Surrogate-model predictions

ML-estimated HSE06 predicts that Se_N bound to a nearest-neighbour N vacancy [0] in bulk hexagonal BN has a long-range migration barrier of 5.95 eV. estimated HSE06 predicts that the Ag_W-Sr_W complex in 2H-WS2 (P63/mmc) has a pair binding energy at total charge 0 of 1.32 eV. surrogate HSE06 predicts that the C_O-Fe_Mg complex in MgO (Fm-3m) has a binding energy (positive if they attract) (between neutral defects) of 1.97 eV. ML-HSE06 gives one N atom in place of a host Ge atom adjacent to one Li atom in an interstitial position in germanium a E_B (neutral) of 1.35 eV. surrogate r2SCAN predicts that the +2 state of diffusing Cr interstitials in CaF2 (fluorite-type) has a migration energy of 1.82 eV. estimated HSE06 predicts that Si on Ga's site next to a vacancy of Ga in alpha-GaN has a complex binding energy with E_F at mid-gap of 1 eV. ML-HSE06 predicts that a complex of a single Ba atom replacing Si and an extra O atom between lattice sites at nearest-neighbour separation in diamond cubic Si (Fd-3m) (remark: shallow levels aren't counted) has a transition level for +2/+1 relative to the VBM of 0.24 eV. ML-HSE06 predicts that Mg occupying one Ti site and the Zn_Ti substitutional defect on neighbouring sites in anatase TiO2 (remark: shallow levels aren't counted) has a transition level above valence band (-2/-4) of 1.54 eV. ML-estimated HSE06 predicts that Y in place of one Al atom beside a Li_Al substitution in corundum (Al2O3) has a charge-conserving binding energy for Li_Al(+1) + Y_Al(+1) → Li_Al–Y_Al(+2) of 0.67 eV. ML-estimated HSE06 predicts that the 1NN complex of a single Ni atom replacing Hf with a single Si atom replacing O in m-HfO2 has a binding energy with pair and constituents neutral of 5.92 eV. ML-predicted HSE06 gives Na on Al's site next to S on N's site in wurtzite AlN (remark: shallow levels aren't counted) a ε(+1/0) referenced to the valence band edge of 0.89 eV. estimated HSE06 gives the C_O substitutional defect and a single Ca atom replacing Y on neighbouring sites in cubic Y2O3 (Ia-3) a binding energy (positive if they attract) (C_O(-1) + Ca_Y(-1) → C_O–Ca_Y(-2)) of -0.32 eV. ML-HSE06 gives the I_O-Sn_Zr complex in monoclinic ZrO2 (remark: shallow levels aren't counted) a +1/-1 charge-state transition energy above the VBM of 3.97 eV. ML-HSE06 predicts that the Ga_i defect and a single F atom replacing O side by side in β-Ga2O3 (C2/m) has a binding energy with the Fermi level at the host's own trapped hole's level of -1.16 eV. surrogate HSE06 predicts that Lu in place of one Zn atom beside a Be_In substitution in InGaZnO4 (P2/m) (an ordered alloy) has a stabilization energy of the pair in Be_In(0) + Lu_Zn(+1) → Be_In–Lu_Zn(+1) of 0.35 eV. estimated HSE06 gives a complex of C at an O site and a Sn_Zn substitution in wurtzite ZnO a binding energy of the pair in charge state 0 of 1.96 eV.